* a-La32.6Si6.2O61.2: ML-r²SCAN (remark: a learned potential made the glass) DC dielectric constant 23.2
* a-Si21.3Al17.1Ca3.3O32.1N26.2: ML-r²SCAN (remark: a learned potential made the glass) DC dielectric constant 8.5